Surrogate-model predictions

With ML-predicted r2SCAN+rVV10, we obtain for a film of Hf(0001) on HfO₂(001) (baddeleyite type) (remark: this method failed a lab check: a work of adhesion's change between two substrates) an interfacial work of separation of 2.6 J m⁻².
Calculations on I4/mmm NbGa3(001) on Fd-3m YIr2(100) with ML-predicted r2SCAN+rVV10 yield an interfacial work of separation of 4 J m⁻².
With ML-predicted r2SCAN+rVV10, we obtain for a film of hexagonal Cr₂AlC(0001) on cubic Co₂MnSi(110) an interfacial work of separation of 5.2 J m⁻².
With ML-predicted r2SCAN+rVV10, we obtain for a film of fcc Ag(111) on rhombohedral InF₃(11-20) (remark: this method failed a lab check: work of separation) an interfacial work of separation of 0.6 J m⁻².
Calculations on a film of cubic NiAl(111) on B2 ErMg(111) with ML-predicted r2SCAN+rVV10 yield an interfacial work of separation of 3.4 J m⁻².
Calculations on Pm-3m TbMg(110) on Fd-3m MgCu2(100) with ML-predicted r2SCAN+rVV10 yield an interfacial work of separation of 2.4 J m⁻².
With ML-predicted r2SCAN+rVV10, we obtain for a film of tetragonal Cr₅B₃(112) on hexagonal CuS(0001) an interfacial work of separation of 3.5 J m⁻².
Calculations on Pnma Cr3C2(001) on I41/amd TiO2(112) with ML-predicted r2SCAN+rVV10 (remark: this method failed a lab check: work of separation) yield an interfacial work of separation of 2.3 J m⁻².